Output of a DFT surrogate (not first-principles results)

1. Sc$_{3}$Mg$_{4}$Al in Immm: ML-r²SCAN rigidity modulus 33.6 GPa
2. amorphous Ge$_{0.22}$Sb$_{0.2}$Te$_{0.41}$Se$_{0.17}$: ML-r²SCAN with HSE06's shift (remark: a learned potential made the glass; this method failed a lab check) estimated E$_{Tauc}$ 0.72 eV
3. amorphous Ga12Se49Ge39: ML-r²SCAN+rVV10 (remark: a learned potential made the glass) density (d) 4.79 g/cm3
4. NaY2Be8Bi6BO22 in P-1: ML-HSE06 estimated bandgap 3.96 eV
5. interface of CaSnO$_{3}$ with LaYO$_{3}$, (001) orientation, at the in-plane lattice constant of LaAl$_{0.5}$Y$_{0.5}$O$_{3}$: an ML model of a dielectric-dependent hybrid + spin-orbit coupling (remark: this method failed a lab check) valence band offset of the first layer with respect to the second layer -0.82 eV
6. CdZn4O5 in R-3c: ML-r²SCAN and HSE06 high-frequency dielectric constant 4.30
7. Na$_{3}$Ni$_{2}$RuO$_{6}$ in C2/m: ML-HSE06 estimated bandgap 2.24 eV
8. La$_{28}$Te$_{7}$WSe$_{7}$O$_{31}$ in Pc, Br$_\text{Se}$: ML-r²SCAN with HSE06 band edges (remark: further charges may be stable) charge-state transition level (+/0) referenced to the VBM 1.84 eV
9. lanthanum diantimonide in P4/nmm, (001) surface plane: ML-RPBE RPBE adsorption energy of H 0.07 eV
10. Cu$_{3}$Au(111) in contact with bixbyite-type Sc$_{2}$O$_{3}$(110): ML-r²SCAN+rVV10 with HSE06 band edges electron injection barrier 2.53 eV
11. amorphous Ba72H28 at 2.354 g/cm³: ML-r²SCAN+rVV10 (remark: a learned potential made the glass) Young's modulus E 29.5 GPa
12. ThMg$_{3}$P$_{2}$Se$_{2}$ in R3m: ML-r²SCAN clamped-ion permittivity ε$_{∞}$ computed with the r2SCAN functional 6.90